Output of a DFT surrogate for known or invented materials

Calculations on Zn₂AuAlS₄ (I4̄2m) with ML-DFT-PBEsol yield a formation energy of -0.71 eV/atom.